Machine-learning estimates, not calculations

VN (100) on rhombohedral InSe (0001) by ML-r²SCAN+rVV10 (remark: this method failed a lab check: work of separation) -> work of separation 0.45 J/m²